Surrogate-model predictions for real and hypothetical materials (not calculations):

[ML-r²SCAN+rVV10] Sr2Cd2As3 in C2/m: compression modulus = 52 GPa
[ML-DFT-r2SCAN] Ba7Mg16BeBr48 in P31m: compression modulus = 22.5 GPa
[ML-HSE06 + spin-orbit coupling] In0.9375Al0.0625As0.875Sb0.125/In0.25Ga0.75As0.25P0.25Sb0.5 on GaAs(001) (remark: this method failed a lab check): Ec(second layer) - Ec(first layer) = 0.63 eV
[ML-DFT-r2SCAN] aluminum nitride (10-10) contacted by niobium diboride: specific interfacial energy = 2.41 J/m^2
[ML-DFT-HSE06] rubidium perbromate in I41/a: E_form = -0.38 eV/atom
[ML-DFT-r2SCAN] cadmium telluride (110) contacted by ScRu: specific interfacial energy = -0.29 J/m^2
[ML-DFT-r2SCAN] (110)-oriented K3Se5 surface in P1: surface energy = 0.17 J/m^2
[ML-HSE06 + spin-orbit coupling] In0.25Al0.1875Ga0.5625As/In0.4375Al0.5625As0.4375P0.5625 on InAs(001) (remark: this method failed a lab check): Ev(first layer) - Ev(second layer) = 0.38 eV
[ML-DFT-r2SCAN] Ta3Ga2Mo15W13 in Pmm2: E_form = -0.06 eV/atom
[ML-r²SCAN+rVV10 with HSE06 band edges] monolayer MoSe2 on Mg(0001) (remark: this method failed a lab check): electron injection barrier = 0.54 eV
[ML-DFT-r2SCAN] (010)-oriented Ru63Sn surface in Fmm2: work function Φ = 4.72 eV
[ML-DFT-r2SCAN] Pt2GePd in R3m: E_form = -0.30 eV/atom